crystal	space group	system	theory	remark	result
Au4Si3P5	Pc	(100) surface	an ML model of the study of adsorption in HSE06+D4 (starting from r²SCAN's structures)	-	ΔE_ads(CH3) at the HSE06-D4 level -0.25 eV
Zr5Te4(110) (I4/m)/ZrO2(001) (P4_2/nmc), coincidence cell 2	-	-	ML-r²SCAN+rVV10	this method failed a lab check	interface separation energy 0.92 J/m²
TaCoB	P-62m	(11-21) surface	ML-RPBE	-	DFT-RPBE adsorption energy E_ads of H -0.86 eV
Cs9Rb9Ge5O4	P1, #1	at T = 300 K	ML-r²SCAN+U	-	κL (isotopically pure) 0.273 W m-1 K-1
(110) Ni2ZrGa surface	Pna2_1, #33	-	ML-r²SCAN	-	work function Φ 3.95 eV
Cu4InP10	R3m	-	ML-r²SCAN	-	shear elastic modulus 46.0 GPa
CeO2(111) (Fm-3m) covered by In(110) (I4/mmm)	-	-	ML-r²SCAN+rVV10 with HSE06 band edges	this method failed a lab check	electron injection barrier 0.75 eV
junction between β-AlGa0.5In0.5O3 and β-Al0.25In0.5Ga1.25O3, (001) orientation, at the in-plane lattice constant of β-Ga2O3	-	-	an ML model of a dielectric-dependent hybrid+SOC	this method failed a lab check	Ev(β-AlIn0.5Ga0.5O3) - Ev(β-Al0.25In0.5Ga1.25O3) -0.18 eV